At the ML-r2SCAN+rVV10 with HSE06 band edges level, KInTe2(110) grown on HfPdSn(110), fit 2 shows a valence band offset Ev(KInTe2) − Ev(HfPdSn) of -1.16 eV.
At the ML-r²SCAN level, Pt4Pd36IrNb9Zr2 in P4/mmm, tetragonal shows an ωp of 2.55 eV.
At the ML-r²SCAN level, IrV12Si3 in Pmmm, orthorhombic shows a modulus of rigidity of 109 GPa.
At the ML-r2SCAN with HSE06 band edges level, Mg-site Tb in magnesium orthoborate in R-3c, rhombohedral (at the defect's most favorable μ limit) (remark: further charges may be stable) shows an energy of defect formation with the Fermi level at the gap centre of 0.46 eV.
At the ML-HSE06 + SOC level, the In0.375Al0.1875Ga0.4375As/In0.375Al0.625As0.75P0.25 heterojunction, pseudomorphic on InP(001) (remark: this method failed a lab check) shows a conduction band offset Ec(In0.375Al0.625As0.75P0.25) − Ec(In0.375Al0.1875Ga0.4375As) of 0.55 eV.
At the ML-HSE06 level, the (100) surface plane of PtSm2CaO5 in P4/mbm, tetragonal (from the bulk band edges) (remark: 4f levels left out) shows an ionisation energy of 3.42 eV.
At the ML-r2SCAN+rVV10 level, K2RbFeSe3 in P21/c shows a formation energy per atom of -1.12 eV atom⁻¹.
At the ML-r²SCAN level, the (111) surface plane of MgGe2O5 in Pbam, orthorhombic shows a surface formation energy of 1.25 J/m^2.
According to ML-r2SCAN and r2SCAN+rVV10, FeGeTeS in P3m1 has a static k value of 20.8.
At the ML model of a dielectric-dependent hybrid + SOC level, the potassium niobate/KxNa1−xSbO3 (x = 0.5) heterojunction, pseudomorphic on KNbO3(001) (remark: this method failed a lab check) shows a valence band offset Ev(KNbO3) − Ev(K0.5Na0.5SbO3) of 0.44 eV.
At the ML-r²SCAN level, Mo2UTa2O14 in R-3m, rhombohedral shows a high-frequency dielectric constant ε∞ (r2SCAN) of 4.14.
At the ML-HSE06 + SOC level, the indium arsenide/In0.9375Al0.0625As0.5Sb0.5 heterojunction, pseudomorphic on InAs(001) (remark: this method failed a lab check) shows a valence band offset Ev(InAs) − Ev(In0.9375Al0.0625As0.5Sb0.5) of -0.47 eV.